## Bi(0001) on Y2O3(110) (bixbyite structure)
ML-r2SCAN+rVV10 with HSE06 band edges results
Schottky barrier height for electrons: 3.09 eV

## Rh(111) on CeO2(110) (fluorite structure)
ML-r2SCAN+rVV10 with HSE06 band edges results
Schottky barrier height for electrons: 1.01 eV

## Ta (110)/BaO-terminated BaSnO3 (001) interface
ML-r2SCAN+rVV10 with HSE06 band edges results
Schottky barrier height for electrons: -0.74 eV

## Ag(001) on Al2SiO5(101) (andalusite structure)
ML-r2SCAN+rVV10 with HSE06 band edges results
Schottky barrier height for electrons: 2.66 eV

## TiAl (101)/AlPO4 (10−12) interface
ML-r2SCAN+rVV10 with HSE06 band edges results
Schottky barrier height for electrons: 2.55 eV

## Cu(111) on PbF2(111) (fluorite structure)
ML-r2SCAN+rVV10 with HSE06 band edges results
Schottky barrier height for electrons: 2.34 eV

## Al(001) on Sr-ended SrHfO3(010) (orthorhombic perovskite structure)
ML-r2SCAN+rVV10 with HSE06 band edges results
Schottky barrier height for electrons: 1.44 eV

## Rh(001) on WO3(−101) (monoclinic tungsten trioxide structure)
ML-r2SCAN+rVV10 with HSE06 band edges results
Schottky barrier height for electrons: 0.06 eV

## Co(0001) on Sr-ended SrHfO3(101) (orthorhombic perovskite structure)
ML-r2SCAN+rVV10 with HSE06 band edges results
Schottky barrier height for electrons: 2.34 eV

## AgMg (110)/CaTiO3 (100) interface
ML-r2SCAN+rVV10 with HSE06 band edges results
Schottky barrier height for electrons: 0.10 eV

## Ru (0001)/CaTiO3 (001) interface
ML-r2SCAN+rVV10 with HSE06 band edges results
Schottky barrier height for electrons: 0.29 eV

## Ga (010)/AlF3 (01−12) interface
ML-r2SCAN+rVV10 with HSE06 band edges results
Schottky barrier height for electrons: 2.35 eV